Estimated by a model fitted to DFT

compound & theory & remark & work of separation [J m⁻²] \\
\hline
TaN(112̄0) [P6̄2m] grown on fcc Pd(110) & estimated r2SCAN+rVV10 & - & 2.43 \\
cubic TaN(100) grown on β-WP₂(021) & estimated r2SCAN+rVV10 & - & 2.58 \\
rhombohedral InF₃(0001) grown on rhombohedral Tl₂O(0001) & estimated r2SCAN+rVV10 & - & 0.51 \\
CsCl-type ThTe(110) grown on trigonal Sb₂Te(0001) & estimated r2SCAN+rVV10 & - & 1.21 \\
trigonal Ti₂O(011̄1) grown on orthorhombic Sn₂S₃(001) & estimated r2SCAN+rVV10 & this method failed a lab check: work of separation & 2.41 \\
P63/mmc Mg(10-10) on I4/mmm ZrH2(101) & estimated r2SCAN+rVV10 & - & 1.56 \\
cubic Pd₃Sn(111) grown on fcc Cu(111) & estimated r2SCAN+rVV10 & - & 2.97 \\
I4/mmm RbAgO(101) on Fm-3m K2Te(111) & estimated r2SCAN+rVV10 & - & 0.42 \\
bcc K(110) grown on cubic FeRh(100) & estimated r2SCAN+rVV10 & - & 1.28 \\
Pm-3m ScAl3(111) on Fm-3m Ca(111) & estimated r2SCAN+rVV10 & - & 1.66 \\
F-43m ScAuSn(110) on P213 FeSi(100) & estimated r2SCAN+rVV10 & - & 2.84 \\
tetragonal Hf₂Ge(112) grown on palmierite-type Ba₃P₂O₈(0001) & estimated r2SCAN+rVV10 & this method failed a lab check: work of separation & 1.07 \\